# Neural-network predictions for real and hypothetical materials

Zn₂BiSbAu₄ (space group Fmm2, no. 42) by ML-r2SCAN → Drude plasma energy ħΩ_p 5.72 eV
Na₆ZnCl₈ (space group P1, no. 1) by ML-r2SCAN → ΔEf -1.92 eV per atom